| Crystal | Space group | Method | Result |
|---|---|---|---|
| Ta6RhPt | Pm-3 | ML-r2SCAN | free-carrier plasma frequency 3.29 eV |
| ScTiCu4Ga2 | P4/mmm | ML-r2SCAN | free-carrier plasma frequency 4.16 eV |
| SrZn4Co15Ag | Amm2 | ML-r2SCAN, from the Fermi surface | mean plasma frequency 4.16 eV |
| LaPd4Si2 | P4_2/mnm | ML-r2SCAN | free-carrier plasma frequency 3.75 eV |